These calculated values have been blurred a little, so none is exact

approximate HSE gives the Pt_Si–As_Si center in c-Si a binding energy (positive if they attract) (As_Si(+1) + Pt_Si(-1) + e⁻ → As_Si–Pt_Si(-1)) of 1.16 eV.
approximate HSE predicts that C on Si's site next to O on C's site in 3C-SiC (space group F-43m) has a binding energy (positive if they attract) (between neutral defects) of 1.35 eV.
approximate HSE predicts that the F_i–Ti_Hf center in monoclinic HfO2 (space group P21/c) (remark: Ti_Hf–F_i can rearrange into a lower defect; F_i can rearrange into a lower defect) has a binding energy (positive if they attract) (Ti_Hf(0) + F_i(-1) → Ti_Hf–F_i(-1)) of 0.33 eV.
approximate HSE gives the Si_Hf–Ga_Hf center in ordered Hf0.5Zr0.5O2 (space group Pc) (chemically ordered alloy) (remark: the host may rearrange around Ga_Hf–Si_Hf(+2); the host may rearrange around Ga_Hf(+1)) a binding energy (positive if they attract) (Ga_Hf(+1) + Si_Hf(+1) → Ga_Hf–Si_Hf(+2)) of 0.53 eV.
approximate HSE gives Hf on Ga's site next to a vacancy of O in beta-Ga2O3 (space group C2/m) a binding energy (positive if they attract) (Hf_Ga(+1) + v_O(0) → Hf_Ga–v_O(+1)) of -0.62 eV.
approximate HSE gives the Ga_Al–Ga_Al center in 2H-AlN a binding energy (positive if they attract) (Fermi level at the conduction band's bottom) of 0.03 eV.
approximate HSE gives the Cd_Ga–C_N center in wurtzite GaN a binding energy (positive if they attract) (Fermi level at the conduction band's bottom) of -0.92 eV.
approximate HSE predicts that the Be_B–Be_B center in BN (space group F-43m) has a binding energy (positive if they attract) (Be_B(-1) + Be_B(-1) → Be_B–Be_B(-2)) of -0.74 eV.
approximate HSE gives Na on Sr's site next to Sc on Ti's site in tetragonal SrTiO3 (space group I4/mcm) (remark: sensitive to the host's soft mode; the perfect host can distort, which the reference lacks; the host may rearrange around Na_Sr–Sc_Ti(0)) a binding energy (positive if they attract) (Na_Sr(-1) + Sc_Ti(-1) + 2 h⁺ → Na_Sr–Sc_Ti(0)) of 0.5 eV.
approximate HSE gives the Sn_In–Si_In center in CuAu-I ordered In0.5Ga0.5As (chemically ordered alloy) a binding energy (positive if they attract) (Fermi level at the valence band's top) of 0.11 eV.
approximate HSE gives the P_C–Ge_C center in C (space group Fd-3m) a binding energy (positive if they attract) (between neutral defects) of -1.64 eV.
approximate HSE gives the Hf_In–C_O center in c-In2O3 a binding energy (positive if they attract) (Fermi level at the conduction band's bottom) of 0.1 eV.
approximate HSE predicts that Si on Y's site next to a vacancy of Y in cubic Y2O3 (space group Ia-3) (remark: the host may rearrange around Si_Y–v_Y(+1)) has a binding energy (positive if they attract) (Si_Y(+1) + v_Y(0) → Si_Y–v_Y(+1)) of 1.37 eV.
approximate HSE gives the V_Si–Ge_Si center in α-quartz SiO2 (space group P3221) (remark: Ge_Si–v_Si can rearrange into a lower defect) a binding energy (positive if they attract) (Ge_Si(0) + v_Si(0) → Ge_Si–v_Si(0)) of 0.51 eV.
approximate HSE predicts that the Na_Zn–Li_Zn center in B4 ZnO (remark: a level of Li_Zn(0) may be missing; Li_Zn probably holds its hole too weakly here; a level of Na_Zn may be missing) has a binding energy (positive if they attract) (between neutral defects) of 0.1 eV.
approximate HSE gives the V_Ga–V_As center in cubic GaAs (remark: v_As can rearrange into a lower defect; v_Ga can rearrange into a lower defect) a binding energy (positive if they attract) (v_As(+1) + v_Ga(-1) → v_As–v_Ga(0)) of 2.62 eV.